Approximate values from a learned model for real and hypothetical materials (not calculations).

We ran ML-r2SCAN+rVV10 on Ba2O (R-3m, rhombohedral) (remark: without LO-TO splitting) and found that its highest phonon wavenumber at q = 0 (without LO–TO splitting) is 267 1/cm.

We ran ML-HSE06 on In2Be14Ba7Te21Se5 (P2/c, monoclinic) and found that its predicted VBM–CBM gap is 1.22 eV.

When a film of Na2Te(111) on TiP2S6(100) is calculated with ML-r2SCAN+rVV10 (remark: this method failed a lab check), the work of separation is 0.20 J m⁻².

When Y3Mg3RhGa2 (P-62m) is calculated with ML-r2SCAN, the enthalpy of formation is -0.58 eV/atom.

We ran ML-r2SCAN on a neutral O vacancy in Sr2Pa2O7 (P21) (O-rich) and found that its energy of formation is 5.91 eV.

We ran ML-r2SCAN on ZnCo3Mg2 (P2/m, monoclinic) and found that its intraband plasma energy at the r2SCAN level is 4.48 eV.

When the (100) surface plane of Sn3Pd12Sb (P4/mmm, tetragonal) is calculated with an ML model of the study of adsorption in HSE06 (starting from r2SCAN's structures), the ΔE_H* (HSE06) is -0.57 eV.

When the AgTaO3/BaxPb1−xTiO3 (x = 0.5) heterojunction (substrate: Sr0.5Ca0.5Zr0.75Ti0.25O3(001)) is calculated with an ML model of a dielectric-dependent hybrid+SOC (remark: this method failed a lab check), the valence band discontinuity ΔE_v (positive if higher in the first layer) is -0.29 eV.

We ran ML-r2SCAN, quasi-harmonic to first order on Nb2K4Si8O23 (P-1, triclinic) and found that its mean linear thermal expansion coefficient at 300 K from r2SCAN is 8.4 10⁻⁶/K.

We ran ML-r2SCAN on the (0001) surface of CaY3CuAu3AgSi3 (P63/mmc) and found that its surface formation energy is 1.19 J m⁻².

When the (10-10) surface of Ba3Al3Si2 (P63/mmc) is calculated with ML-r2SCAN, the WF is 2.22 eV.

When a lithium dopant on a strontium site (Li(Sr)) in ZnSrPF (P4/nmm, tetragonal) is calculated with ML-r2SCAN with HSE06 band edges (remark: further charges may be stable), the (0/−1) acceptor level above the valence band is 0.03 eV.

We ran ML-r2SCAN on the (100) surface plane of TiCa6O8 (Fm-3m, cubic) and found that its energy of oxygen adsorption with the regularized-restored SCAN (r²SCAN) functional is 1.77 eV.

We ran ML-r2SCAN+rVV10 on Au2Cu2Se7 (Iba2, orthorhombic) and found that its hole effective mass m_h* is 0.90 m0.

When the (001) surface of In2TeSe4 (I4/m) (from the bulk band edges) is calculated with ML-HSE06, the E_vac − E_VBM is 6.00 eV.

When Ga3Au6Ca (P1, triclinic) is calculated with ML-r2SCAN, the enthalpy of formation is -0.34 eV/atom.

When Hf2Co21B6 (Fm-3m) is calculated with ML-r2SCAN, the G is 99 GPa.

When Li5TaMo5Se8 (P1) is calculated with ML-r2SCAN and HSE06, the optical dielectric constant is 9.9.

We ran ML-r2SCAN on the (101) surface of Ti2PtGa (I4/mmm) and found that its WF is 3.92 eV.

We ran ML-r2SCAN+rVV10 on the (111) surface of BiIn2RuO8 (Cmmm) and found that its E_vac − E_VBM is 6.22 eV.

When LaMnNi2 (P63/mmc) is calculated with ML-r2SCAN, the predicted VBM–CBM gap is 0.00 eV.

When In0.1875Al0.125Ga0.6875As0.375P0.625/Al0.25Ga0.75As0.625Sb0.375 on GaAs(001) is calculated with ML-HSE06+SOC (remark: this method failed a lab check), the conduction band discontinuity ΔE_c (positive if higher in the second layer) is 0.04 eV.

We ran ML-r2SCAN+rVV10 on 85.4ZnO-8.1In2O3-6.5SiO2 glass (mol%) (remark: a learned potential made the glass) and found that its Young's modulus E is 92 GPa.

We ran ML-r2SCAN+rVV10 on ZnPSeS2 (C2/m, monoclinic) and found that its average electron effective mass is 0.29 m0.

We ran ML-r2SCAN+rVV10 on HfSiO4(100) covered by Ga(010) (remark: this method failed a lab check) and found that its work of separation is 0.75 J m⁻².

We ran ML-r2SCAN on WB2 deposited on diamond(111) and found that its specific interfacial energy is 3.62 J m⁻².

We ran ML-r2SCAN+rVV10 on Au4NiCuSr6 (Amm2, orthorhombic) and found that its predicted VBM–CBM gap is 0.00 eV.

When CuSrP2O7 (C2, monoclinic) is calculated with ML-r2SCAN, the average electron effective mass is 18.8 m0.

We ran ML-r2SCAN with HSE06's shift on Ge30Se64Te6 glass (remark: a learned potential made the glass; this method failed a lab check) and found that its predicted E_Tauc is 1.52 eV.

We ran ML-DD-RSH-CAM with spin-orbit coupling on Bi2Na4Rb9KTe10 (P-1, triclinic) and found that its predicted VBM–CBM gap is 2.40 eV.

We ran ML-r2SCAN with HSE06 band edges on interstitial Si in SrPt2S3 (P41212) (in the growth that favours it most) (remark: further charges may be stable) and found that its defect formation energy E^f for a mid-gap Fermi level is 3.51 eV.

When the Si0.28125Ge0.65625Sn0.0625/Si0.5Ge0.4375Sn0.0625 heterojunction (substrate: Ge(110)) is calculated with ML-HSE06+SOC (remark: this method failed a lab check), the valence band discontinuity ΔE_v (positive if higher in the first layer) is 0.15 eV.